Estimates for ideal, clean interfaces

Compound & Functional & Remark & Work of interfacial separation [J m-2] \\
\hline
Pm-3m BaSnO$_{3}$(110)/F-43m CdSe(110) & ML-estimated r2SCAN+rVV10 & - & 1.18 \\
P6$_{3}$/mmc Ti$_{3}$SiC$_{2}$(0001)/Pnma SrCaSn(100) & ML-estimated r2SCAN+rVV10 & this method failed a lab check: work of separation & 1.88 \\
P4/mmm FePd(001)/P-6m2 NbN(10-12) & ML-estimated r2SCAN+rVV10 & - & 5 \\
Cmcm Fe$_{3}$Al$_{2}$Si$_{4}$(010)/P6$_{3}$/mmc Ti(0001) & ML-estimated r2SCAN+rVV10 & - & 4.11 \\
Fm-3m Ni(111)/P6$_{3}$/mmc AgAlO$_{2}$(11-20) & ML-estimated r2SCAN+rVV10 & this method failed a lab check: work of separation & 1.74 \\
Im-3m Mo(110)/P6/mmm ZrB$_{2}$(10-11) & ML-estimated r2SCAN+rVV10 & - & 4.72 \\
I4$_{1}$/amd MoB(001)/Immm K$_{2}$PtS$_{2}$(001) & ML-estimated r2SCAN+rVV10 & this method failed a lab check: work of separation & 0.5 \\
Ia-3 AgSbF$_{6}$(110)/C2/c Bi$_{2}$Se$_{3}$O$_{10}$(110) & ML-estimated r2SCAN+rVV10 & - & 0.4 \\